Rough figures, taken from calculations and perturbed at random

When the Sn_Hf-V_Hf pair in monoclinic HfO2 is calculated with approximate HSE06 (remark: Sn_Hf–v_Hf(-4) may not be converged; some electrons of Sn_Hf–v_Hf(-6) may be the host's own; Sn_Hf–v_Hf(-6) may not be converged; Sn_Hf–v_Hf can rearrange into a lower defect; the host may rearrange around Sn_Hf–v_Hf(-6)), the thermodynamic charge transition level (-4/-6) from the valence band is 5.35 eV.